This document contains no calculations or measurements, only machine-learned estimates of what each named method would give. Some random noise has been added.

Evaluating the full dissociation energy (cost of separating the cluster into a vacancy and individual dopants, all neutral) for the vacancy-centred Sn2SV cluster in Si (Fd-3m) with ML-estimated HSE06 gives 4.7 eV.
Question: For the Tl(0001)/Mo2C(110) (ζ-Fe2N structure) boundary decorated with 10.9 atoms of S per square nanometre (remark: not checked against measurements), what is the relaxed work of adhesion in ML-estimated r2SCAN? Answer: 0.5 J/m².
The ML-estimated r2SCAN best-site segregation energy for one Fe atom in an interstitial position at the buried interface of HfSi2 (C49)-covered SiGe(001) (remark: an idealized interface) is about -3.1 eV.
Q: What is the ML-estimated r2SCAN+rVV10 work of separation after relaxation for the Ni(111)/Al2O3(11-20) (corundum structure) interface with a sheet density of 1.1e15 C atoms per cm² (remark: this method failed a lab check: a work of adhesion's change between two substrates)? A: about 0.4 J/m².
Within the ML-estimated HSE06 approximation, the pair binding energy (neutral charge states, negative if unbound) for the nearest-neighbour pair of Ba on the Ge sublattice and interstitial Ta in SiGe, ordered as zinc blende (the real alloy is random) takes the value about 2.6 eV.
